Q: What does ML-r²SCAN+rVV10 give for a film of Cr (110) on RhSi (110) (FeSi structure) (remark: this method failed a lab check)?
A: The work of separation is 3.83 J/m2.

Q: What does ML-r²SCAN+rVV10 give for a film of Fe (110) on Si-terminated Mo3Si (110) (A15 structure) (remark: this method failed a lab check)?
A: The work of separation is 4.09 J/m2.

Task: estimate the ML-r²SCAN+rVV10 result for a film of Sn (100) on V-terminated V3Si (001) (A15 structure) (remark: this method failed a lab check).
Answer: work of separation 2.60 J/m2

Task: estimate the ML-r²SCAN+rVV10 result for a film of Hf (0001) on Sr-terminated SrSnO3 (010) (orthorhombic perovskite structure) (remark: this method failed a lab check).
Answer: work of separation 1.89 J/m2

Task: estimate the ML-r²SCAN+rVV10 result for a film of Zn (0001) on BaO (110) (rock salt structure) (remark: this method failed a lab check).
Answer: work of separation 1.16 J/m2

Task: estimate the ML-r²SCAN+rVV10 result for a film of Be (0001) on CaZrO3 (001) (orthorhombic perovskite structure) (remark: this method failed a lab check).
Answer: work of separation 1.41 J/m2

Task: estimate the ML-r²SCAN+rVV10 result for a film of Ag (111) on BN (0001) (layered boron nitride structure) (remark: this method failed a lab check).
Answer: work of separation 0.44 J/m2

Q: What does ML-r²SCAN+rVV10 give for a film of Ni (111) on CdF2 (111) (fluorite structure) (remark: this method failed a lab check)?
A: The work of separation is 0.91 J/m2.

Q: What does ML-r²SCAN+rVV10 give for a film of Ag (111) on RhSi (110) (FeSi structure) (remark: this method failed a lab check)?
A: The work of separation is 2.16 J/m2.

Q: What does ML-r²SCAN+rVV10 give for a film of Al3Sc (111) on VC (001) (rock salt structure) (remark: this method failed a lab check)?
A: The work of separation is 2.09 J/m2.

Task: estimate the ML-r²SCAN+rVV10 result for Ir(001) on NbSi2(0001) (C40 structure) (remark: this method failed a lab check).
Answer: work of separation 5.79 J/m2

Q: What does ML-r²SCAN+rVV10 give for a film of Ga (010) on TiC (001) (rock salt structure) (remark: this method failed a lab check)?
A: The work of separation is 1.87 J/m2.

Q: What does ML-r²SCAN+rVV10 give for a film of K (110) on LiTaO3 (11−20) (lithium niobate structure) (remark: this method failed a lab check)?
A: The work of separation is 0.67 J/m2.

Q: What does ML-r²SCAN+rVV10 give for V(110) on Al2SiO5(101) (andalusite structure) (remark: this method failed a lab check)?
A: The work of separation is 1.76 J/m2.

Task: estimate the ML-r²SCAN+rVV10 result for a film of Ir (001) on Sn-terminated SrSnO3 (010) (orthorhombic perovskite structure) (remark: this method failed a lab check).
Answer: work of separation 2.33 J/m2

Q: What does ML-r²SCAN+rVV10 give for Cr(110) on MoB(112) (α-MoB structure) (remark: this method failed a lab check)?
A: The work of separation is 4.48 J/m2.

Q: What does ML-r²SCAN+rVV10 give for a film of Ni (111) on LiGaO2 (010) (β-NaFeO2 structure) (remark: this method failed a lab check)?
A: The work of separation is 1.58 J/m2.

Task: estimate the ML-r²SCAN+rVV10 result for a film of Pb (111) on LaAlO3 (10−14) (rhombohedral perovskite structure) (remark: this method failed a lab check).
Answer: work of separation 0.52 J/m2

Task: estimate the ML-r²SCAN+rVV10 result for Ni(111) on CaMoO4(112) (scheelite structure) (remark: this method failed a lab check).
Answer: work of separation 0.95 J/m2

Q: What does ML-r²SCAN+rVV10 give for a film of Cr (110) on SrO (110) (rock salt structure) (remark: this method failed a lab check)?
A: The work of separation is 1.84 J/m2.

Q: What does ML-r²SCAN+rVV10 give for a film of Al (111) on Nb2C (01−12) (anti-CdI2 structure) (remark: this method failed a lab check)?
A: The work of separation is 3.28 J/m2.

Q: What does ML-r²SCAN+rVV10 give for Cu(001) on LiGaO2(100) (β-NaFeO2 structure) (remark: this method failed a lab check)?
A: The work of separation is 1.73 J/m2.

Q: What does ML-r²SCAN+rVV10 give for Bi(0001) on LiGaO2(100) (β-NaFeO2 structure) (remark: this method failed a lab check)?
A: The work of separation is 0.66 J/m2.

Task: estimate the ML-r²SCAN+rVV10 result for a film of Os (0001) on V2C (111) (ζ-Fe2N structure) (remark: this method failed a lab check).
Answer: work of separation 4.48 J/m2

Task: estimate the ML-r²SCAN+rVV10 result for a film of V (110) on RuSi (110) (caesium chloride structure) (remark: this method failed a lab check).
Answer: work of separation 4.85 J/m2

Q: What does ML-r²SCAN+rVV10 give for Al(001) on SrVO3(110) (cubic perovskite structure) (remark: this method failed a lab check)?
A: The work of separation is 1.41 J/m2.

Q: What does ML-r²SCAN+rVV10 give for a film of Mo (110) on PdCoO2 (01−12) (delafossite structure) (remark: this method failed a lab check)?
A: The work of separation is 3.50 J/m2.

Task: estimate the ML-r²SCAN+rVV10 result for Co(0001) on Hf-ended SrHfO3(010) (orthorhombic perovskite structure) (remark: this method failed a lab check).
Answer: work of separation 1.47 J/m2

Task: estimate the ML-r²SCAN+rVV10 result for a film of CuPd (110) on Mg-terminated MgB2 (0001) (aluminium diboride structure) (remark: this method failed a lab check).
Answer: work of separation 3.45 J/m2

Q: What does ML-r²SCAN+rVV10 give for a film of Co (0001) on Pt2Si (112) (ThH2 structure) (remark: this method failed a lab check)?
A: The work of separation is 3.60 J/m2.

Task: estimate the ML-r²SCAN+rVV10 result for Fe(110) on ZnO(11−20) (wurtzite structure) (remark: this method failed a lab check).
Answer: work of separation 2.08 J/m2

Q: What does ML-r²SCAN+rVV10 give for La(001) on SnO2-ended BaSnO3(001) (cubic perovskite structure) (remark: this method failed a lab check)?
A: The work of separation is 3.40 J/m2.